Estimates, from a fitted model

For each compound: ML-estimated bulk modulus B [GPa]; ML-estimated Young's modulus [GPa]
CdTeSe, 51, 49
Ca3Ta2O8, 110, 160
In0.3773Cr0.1617Nb3Te4, 75, 90
Nd0.8La1.2O3, 130, 140
Ba0.4Pr0.6VO2.833 (Pm-3m), 150, 200
Nb3Pt0.9Au0.1 (Pm-3n), 230, 250
BiTeH, 27, 33
Li2PbCl6, 20, 22
Pr3YN4, 140, 210
MnB18Mo2As5, 170, 320
AgCdZn2F7, 80, 69
Cr5Ge3, 120, 170
Na2ZnO2, 62, 79
Eu2FeF6, 70, 73
Ag2Os0.96Cr0.04O4, 68, 39
Pt2P, 210, 100